Compound; Space group; System; Method; Remark; Result
TaN(10-11) (P-62m)/orthorhombic Cu2ZnSiS4(010) Schottky contact; -; -; ML-r2SCAN+rVV10 with HSE06 band edges; this method failed a lab check; n-type Schottky barrier 1.26 eV
O7Ru2Tl2; Fd-3m, cubic; (310) slab; ML-r2SCAN meta-GGA; -; surface formation energy 1.11 J/m²
Ca4GaSb; Pnma, orthorhombic; -; ML-DD-r2SCANH with spin-orbit coupling; -; predicted bandgap 0.60 eV
Ag3Cl6Gd; P21/c, monoclinic; (111) slab, from the bulk band edges; ML-HSE06 hybrid DFT; -; E_vac − E_VBM 7.71 eV
InSr6Zn; I4/mmm, tetragonal; -; ML-r2SCAN, quasi-harmonic to first order; -; average linear CTE at 300 K (r2SCAN) 19.7 10⁻⁶/K
Au12MnY3Zn10; Immm, orthorhombic; -; ML-r2SCAN meta-GGA; -; shear modulus 27.7 GPa
film of largely disordered Si3Ti on HfO2; -; -; ML-r2SCAN meta-GGA; "a learned potential made the glass; this method failed a lab check"; effective work function 3.78 eV
BLaO5Si; P31, trigonal; V_O, in the growth that favours it most; ML-r2SCAN with HSE06 band edges; further charges may be stable; defect formation energy E^f for a mid-gap Fermi level 1.34 eV
AlGe2LiSe4; P21/c, monoclinic; -; ML-r2SCAN meta-GGA; -; average LTC at 300 K excluding isotope scattering, from r2SCAN Boltzmann transport calculations 1.63 W/mK
O5Sr3Ta; P4/mmm, tetragonal; (001) slab; ML-r2SCAN meta-GGA; -; E_vac − EF 2.72 eV
CrO5Si2; C2/m, monoclinic; Si vacancy diffusion, ion charge: 2, path: the easiest; ML-r2SCAN+U on a learned potential's paths; -; migration barrier 1.89 eV
amorphous (TeO2)0.89(TiO2)0.11; -; -; ML-r2SCAN with HSE06's shift; "a learned potential made the glass; this method failed a lab check"; predicted optical band gap Eg from the Tauc plot 3.53 eV
amorphous (Al2O3)0.71(Ta2O5)0.29; -; -; an ML model of a learned potential; -; volumetric mass density 4.74 g cm⁻³
PdP2O6; P-31m; -; ML-HSE06 hybrid DFT; -; ε∞ 3.83
Ag2S4SiSn; I-4, tetragonal; Al_Sn; ML-r2SCAN with HSE06 band edges; further charges may be stable; acceptor ionization energy (0/-) 1.52 eV
CrFe3Zn3Zr4; Cmm2, orthorhombic; (110) slab; ML-r2SCAN meta-GGA; -; E_vac − EF 3.74 eV
Pt3S4Sn; I-42m, tetragonal; -; ML-r2SCAN meta-GGA; -; formation energy per atom -0.36 eV/atom
BaO8Se2V; C2/m, monoclinic; -; ML-r2SCAN+U; -; predicted bandgap 1.63 eV
tetragonal Y2BiO2(103)/cubic SiC2N4(111) Schottky contact; -; -; ML-r2SCAN+rVV10 with HSE06 band edges; this method failed a lab check; n-type Schottky barrier 2.41 eV
NiCuZn2; P4/mmm; (111) surface; ML-r2SCAN+rVV10; -; E_vac − EF 4.85 eV
CaCo2S4; Imma, orthorhombic; -; ML-r2SCAN+U; -; formation energy per atom -0.87 eV/atom
amorphous Se66Nb34 oxide; -; -; ML-r2SCAN with HSE06's shift; "a learned potential made the glass; this method failed a lab check"; predicted optical band gap Eg from the Tauc plot 3.99 eV
Ga3Pt2V8Zn10; P21/m, monoclinic; -; ML-PBEsol with spin–orbit coupling; -; room-temperature resistivity 77 micro-ohm cm
amorphous Y47Mg32S21 (at.%); -; -; ML-r2SCAN with HSE06's shift; "a learned potential made the glass; this method failed a lab check"; predicted optical band gap Eg from the Tauc plot 2.51 eV
CuFe3GaS4Se4; Cc, monoclinic; -; ML-HSE06 with spin-orbit coupling where it matters, averaged at 300 K, over all directions; -; average hole effective mass (HSE06) 1.88 m_0
C3Ti2Zr2; C2/m, monoclinic; -; ML-r2SCAN meta-GGA; -; room-temperature resistivity 22.9 micro-ohm cm
Ba3O12SrW2Zn2; R3m, rhombohedral; H_i, in the growth that favours it most; ML-r2SCAN with HSE06 band edges; further charges may be stable; defect formation energy E^f for a mid-gap Fermi level 0.54 eV
Al7NiY2; I41md, tetragonal; -; ML-r2SCAN meta-GGA; -; predicted bandgap 0.00 eV
amorphous (TeO2)0.674(Al2O3)0.124(GeO2)0.202; -; -; ML-r2SCAN with HSE06's shift; "a learned potential made the glass; this method failed a lab check"; predicted optical band gap Eg from the Tauc plot 3.85 eV
Br48Er7Li24Sb; P-1, triclinic; -; ML-r2SCAN+rVV10; -; shear modulus 12.5 GPa
Au3Bi7Fe2Sn4; P2/m, monoclinic; -; ML-r2SCAN+rVV10; -; shear modulus 20.8 GPa
Na3Tl2AgO3; P1; -; ML-r2SCAN and r2SCAN+rVV10; -; static dielectric constant κ 12.6